# Approximate values from a learned model for real and hypothetical materials (not simulated directly)

We ran ML-r2SCAN on a learned potential's paths on sulfur vacancy diffusion in Ho3TmAs4S4 in P321 (path: the easiest) and found that its migration energy barrier is 1.62 eV.
We ran ML-DFT-r2SCAN on glassy BAlSiOx (B:Al:Si = 52:26:22) (remark: a learned potential made the glass) and found that its static dielectric constant is 4.31.
We ran ML-r2SCAN+rVV10 on Sr3LaSbSe3 in P4/mmm and found that its G-modulus is 31.3 GPa.
We ran ML-DFT-r2SCAN on Ca2TlPtO6 in P2_1/c and found that its plasma frequency ωp is 1.04 eV.
When Si2SnGeSe4O4 in P-1 is calculated with ML-DFT-r2SCAN, the lattice contribution to the thermal conductivity at 300 K (directional average, single isotope per element, r2SCAN + BTE) is 1.77 W m-1 K-1.
We ran ML-DFT-r2SCAN on Hf2Sc3TiAl12 in Cmmm and found that its plasma frequency ωp is 3.61 eV.
When CaAu4Sb2 in Pnma is calculated with ML-DFT-r2SCAN, the estimated band gap Eg is 0.00 eV.
When Sc2CaN in R-3m is calculated with ML-DFT-r2SCAN, the enthalpy of formation is -0.97 eV/atom.
We ran ML-DFT-r2SCAN on Mg2ZnAs2 in P42mc and found that its B0 is 56 GPa.
When Bi4Ge3O12(110) grown on Te(10-10) is calculated with ML-r2SCAN+rVV10 with HSE06 band edges, the valence-band offset (Bi4Ge3O12 minus Te) is -2.52 eV.
We ran ML-DFT-r2SCAN on a-HfO2 with an AlTi overlayer (remark: a learned potential made the glass; this method failed a lab check) and found that its metal gate effective work function is 3.61 eV.
When LaZr5CuTe2 in Amm2 is calculated with ML-r2SCAN+rVV10, the enthalpy of formation is -0.63 eV/atom.
When Ti3Ga on Si(110) is calculated with ML-DFT-r2SCAN, the areal energy density of the interface is -0.01 J/m2.
We ran ML-r2SCAN+rVV10 on Ca(111) on BeAl2O4(100) (olivine structure) (remark: this method failed a lab check) and found that its reversible work per unit area to separate the interface into two free surfaces is 1.89 J/m2.
When glassy AlMgLaSiOx (Al:Mg:La:Si = 31:24:23:22) is calculated with ML-DFT-r2SCAN (remark: a learned potential made the glass), the estimated bandgap energy with band tails included is 4.21 eV.
We ran an ML model of the study of adsorption in HSE06+D4 (starting from r2SCAN+rVV10's structures) on a (110)-oriented surface of BaMg4Te5 in P2_13 and found that its ΔE_ads(CO) at the HSE06-D4 level is -0.53 eV.